According to ML-HSE, SrPdO₂ (No. 131) has an estimated band gap of 2.27 eV.

At the ML-HSE level, Ti₇C₂O₈ (No. 122) shows an estimated band gap of 0.00 eV.

According to ML-HSE, Rb₉Mn₂Pb₄F₂₁ (No. 82) has an estimated band gap of 4.41 eV.

According to ML-HSE, LiGa(NH₂)₄ (No. 4) has an estimated band gap of 4.74 eV.

According to ML-HSE, ScNiPdZnAs (No. 129) has an estimated band gap of 0.00 eV.

According to ML-HSE, Ta13Mn2Ni2S26 (Cm) has an estimated band gap of 0.00 eV.

According to ML-HSE, La5Te2BrCl2O10 (C2/m) has an estimated band gap of 4.34 eV.

At the ML-HSE level, K₂Ag₄S₃ (No. 12) shows an estimated band gap of 0.78 eV.

At the ML-HSE level, Cs4Rb2Ge3S6O3 (C2) shows an estimated band gap of 4.07 eV.

According to ML-HSE, Nd₃SbO₃ (No. 12) (remark: 4f levels left out) has an estimated band gap of 1.14 eV.

According to ML-HSE, BaBe3Se4 (P-43m) has an estimated band gap of 2.78 eV.

At the ML-HSE level, Be17O16(O2) (P-6m2) shows an estimated band gap of 6.07 eV.

At the ML-HSE level, Ba₄SrSnGe₅O₁₇ (No. 99) shows an estimated band gap of 3.07 eV.

According to ML-HSE, Gd₂OsO₅ (No. 62) has an estimated band gap of 1.76 eV.

At the ML-GW (G0W0@HSE06) level, ordered CdTe₀.₂₅Se₀.₇₅ (No. 12) shows an estimated band gap of 1.36 eV.

At the ML-HSE level, Rb₃LuH₆ (No. 12) shows an estimated band gap of 4.04 eV.

At the ML-HSE level, Cs₃SiAsO₅ (No. 12) shows an estimated band gap of 5.04 eV.

At the ML-HSE level, Cu₃Be₂Pd₃Ag₈ (No. 7) shows an estimated band gap of 0.00 eV.

At the ML-HSE level, WRuLiAl (No. 216) shows an estimated band gap of 0.32 eV.

At the ML-DD-RSH-CAM with spin-orbit coupling level, RbHg₂InS₄ (No. 23) shows an estimated band gap of 3.32 eV.

According to ML-HSE, Mg3TeS2 (P3m1) has an estimated band gap of 2.07 eV.

At the ML-HSE level, La2CuScS5 (Pnma) shows an estimated band gap of 1.64 eV.

According to ML-HSE, Tl2CdBr4 (Imm2) has an estimated band gap of 3.56 eV.

According to ML-GW (G0W0@HSE06), Cs₈MoP₁₄S₄ (No. 69) has an estimated band gap of 2.17 eV.